Estimated by a model fitted to DFT

compound & functional & remark & work of separation [J/m²] \\
\hline
Al3Sc(111)/Li3PO4(010) stack & ML-r2SCAN+rVV10 & this method failed a lab check: a work of adhesion's change between two substrates & 0.91 \\
tetragonal AgAlSe2(101)/orthorhombic CaNb2O4(100) interface & ML-r2SCAN+rVV10 & - & 1.1 \\
Pm-3m ScAl3(100) on P-4m2 AlInAs2(001) [zincblende (100)] & ML-r2SCAN+rVV10 & this method failed a lab check: work of separation & 1.58 \\
cubic ScS(100)/orthorhombic CaSnO3(010) interface & ML-r2SCAN+rVV10 & this method failed a lab check: work of separation & 2.38 \\
tetragonal MnPt(110)/TiO2(110) [P42/mnm] interface & ML-r2SCAN+rVV10 & this method failed a lab check: work of separation & 1.44 \\
cubic ScPt3(110)/hexagonal NbSi2(0001) interface & ML-r2SCAN+rVV10 & - & 4.85 \\
P-3m1 MgAl2C2(0001) on R3m ZrCl2(0001) & ML-r2SCAN+rVV10 & - & 0.33 \\
tetragonal NbAs(101)/cubic V(110) interface & ML-r2SCAN+rVV10 & - & 4.05 \\